ZnSe0.25Te0.75/InP on In0.9375Ga0.0625P(001) by ML-HSE06 with spin–orbit coupling (remark: this method failed a lab check) => VBO (ZnSe0.25Te0.75 − InP) 0.39 eV
In0.0625Al0.5Ga0.4375N/In0.125Al0.875N on GaN(10−10) by ML-HSE06 with spin–orbit coupling (remark: this method failed a lab check) => VBO (In0.0625Al0.5Ga0.4375N − In0.125Al0.875N) 0.15 eV
In0.125Ga0.875As0.8125P0.1875/Al0.1875Ga0.8125As on GaAs(001) by ML-HSE06 with spin–orbit coupling (remark: this method failed a lab check) => VBO (In0.125Ga0.875As0.8125P0.1875 − Al0.1875Ga0.8125As) 0.06 eV
Ga0.5625In0.4375P/In0.5Ga0.5As0.875Sb0.125 heterojunction (substrate: GaP0.625Sb0.375(001)) by ML-HSE06 with spin–orbit coupling (remark: this method failed a lab check) => VBO (In0.4375Ga0.5625P − In0.5Ga0.5As0.875Sb0.125) -0.77 eV
GaP0.75As0.25/Ge0.875Si0.125 heterojunction (substrate: Si0.71875Ge0.28125(001)) by ML-HSE06 with spin–orbit coupling (remark: this method failed a lab check) => VBO (GaAs0.25P0.75 − Si0.125Ge0.875) -0.87 eV
GaSb0.25As0.75/Ga0.4375Al0.5625As heterojunction (substrate: GaAs(001)) by ML-HSE06 with spin–orbit coupling (remark: this method failed a lab check) => VBO (GaAs0.75Sb0.25 − Al0.5625Ga0.4375As) 0.73 eV
In0.5Ga0.5As/ZnSe0.5Te0.5 on InP(110) by ML-HSE06 with spin–orbit coupling (remark: this method failed a lab check) => VBO (In0.5Ga0.5As − ZnSe0.5Te0.5) 0.43 eV
Cd0.4375Hg0.5625Te/CdTe heterojunction (substrate: CdTe(001)) by ML-HSE06 with spin–orbit coupling (remark: this method failed a lab check) => VBO (Hg0.5625Cd0.4375Te − CdTe) 0.28 eV
Ge0.875Si0.125/Ge0.125Si0.875 heterojunction (substrate: GaAs(110)) by ML-HSE06 with spin–orbit coupling (remark: this method failed a lab check) => VBO (Si0.125Ge0.875 − Si0.875Ge0.125) 0.44 eV
Ga0.5625Al0.4375As/Al0.1875In0.8125P heterojunction (substrate: InP(001)) by ML-HSE06 with spin–orbit coupling (remark: this method failed a lab check) => VBO (Al0.4375Ga0.5625As − In0.8125Al0.1875P) 0.43 eV
Mg0.4375Zn0.5625Te/Zn0.5Hg0.5Te heterojunction (substrate: ZnTe(001)) by ML-HSE06 with spin–orbit coupling (remark: this method failed a lab check) => VBO (Zn0.5625Mg0.4375Te − Hg0.5Zn0.5Te) -0.62 eV
GaSb/In0.4375Al0.4375Ga0.125As heterojunction (substrate: InAs(001)) by ML-HSE06 with spin–orbit coupling (remark: this method failed a lab check) => VBO (GaSb − In0.4375Al0.4375Ga0.125As) 0.67 eV